| Formula | Space group | Case | Method | Remark | IP [eV] |
|---|---|---|---|---|---|
| F2AsSe2 | C2/m | (20-1) surface | ML-r2SCAN meta-GGA | - | 6.1 |
| GeSe3S | #144 | (01-11)-oriented surface | ML-r2SCAN meta-GGA | - | 5.7 |
| Sm2TeS2 | #164 | (0001)-oriented surface | ML-r2SCAN meta-GGA | 4f levels left out | 6.1 |
| LaAuO2 | #166 | (0001)-oriented surface | ML-r2SCAN+U | - | 5.1 |
| RbNbTeO6 | P312 | (0001) surface | ML-r2SCAN meta-GGA | - | 5.5 |
| Tl6Ge5SeS13 | P21 | (100) surface | ML-r2SCAN meta-GGA | - | 5.8 |
| RbZr4Ta2N9 | #2 | (001)-oriented surface | ML-r2SCAN meta-GGA | - | 3.2 |
| AgGa(SO4)2 | #12 | (10-1)-oriented surface | ML-r2SCAN meta-GGA | - | 7.3 |